At the ML-r²SCAN level, Na3CrH6 (R-3) shows a mean electron effective mass of 1.08 m_e.